# Values estimated by a neural network for known or invented materials

According to ML-r²SCAN, tetragonal CdBi$_2$O$_4$ in I4$_1$ has an electron effective mass m* of 0.9 m_0. According to ML-r²SCAN, Cd4Se3S in P-43m has an electron effective mass m* of 0.12 m_0. At the ML-r²SCAN level, tetragonal K$_3$AuO$_2$ in P4$_1$2$_1$2 shows an electron effective mass m* of 1.5 m_0. At the ML-r²SCAN+U level, tetragonal SiMoO$_4$ in I4$_1$md shows an electron effective mass m* of 2.4 m_0. According to ML-r²SCAN+rVV10, monoclinic KNbS$_4$ in C2/c has an electron effective mass m* of 1.3 m_0. According to ML-r²SCAN+rVV10, orthorhombic Rb$_2$GaC$_{36}$F$_{37}$ in Pmm2 has an electron effective mass m* of 2.1 m_0. According to ML-r²SCAN+U, V2Co3OF17 in Pnnm has an electron effective mass m* of 26 m_0. At the ML-r²SCAN level, rhombohedral Tl$_3$Nd(BO$_3$)$_4$ in R32 shows an electron effective mass m* of 0.5 m_0. According to ML-r²SCAN+rVV10, Rb3Pb2US6 in C2/m, No. 12 has an electron effective mass m* of 14 m_0. According to ML-r²SCAN+U, Ti2MnCuCO8 in C2/m has an electron effective mass m* of 6 m_0. At the ML-r²SCAN+rVV10 level, orthorhombic La$_8$GaI$_{25}$ in Cmcm shows an electron effective mass m* of 3 m_0. At the ML-r²SCAN+U level, NaCr(SeO4)2 in C2/m shows an electron effective mass m* of 2.5 m_0. At the ML-r²SCAN+rVV10 level, As22H26Br2N2O2 in P-1 shows an electron effective mass m* of 1.8 m_0. At the ML-r²SCAN+rVV10 level, orthorhombic AcTeCl in Pnma shows an electron effective mass m* of 0.5 m_0. According to ML-r²SCAN, monoclinic CsTeF$_5$ in P2$_1$/c has an electron effective mass m* of 2.0 m_0. At the ML-r²SCAN level, monoclinic SnLaP$_2$O$_7$ in C2 shows an electron effective mass m* of 5 m_0.